Estimates, from a fitted model

Columns: ML-estimated Debye temperature [K]; ML-estimated coefficient of linear thermal expansion [ppm/K]
CoSbSSeO is 220 13.3
Nd6Si2HgSe14 is 220 11.4
BaRhSn is 190 14.4
VSiNiRu is 350 10.9
Fe1.37Rh0.63 is 370 9.8
Nb12Si29 is 690 8.7
Y4Sb2.76N0.24 is 250 12.5
Hf0.7Zr0.3GeTe4 is 180 12.9
P63/mmc MoAs is 440 7.9
LaSi3Ni is 440 11.8
Ca3SnBi6S13 is 220 15.2
cubic LuAgYb4 (F-43m, #216) is 130 19.2
monoclinic TaIr2P2 (Cc, #9) is 300 7.9
Tb0.26Y0.74RhIn5 is 250 15.1
K4CaP2 is 240 31.9
RbNi2Te2 is 150 28.5
SiTe3Mo is 220 11.2
Sr2InGaO5 is 380 10.1
LuSi4P2 is 440 6.9
GaBW is 470 7.7
LaTeCu4 is 250 14.4
V4Co2WO15 is 420 8.1
Cs2MnBr0.3Cl3.7 is 170 29.9
R-3 Ir2Si3S3 is 390 6.1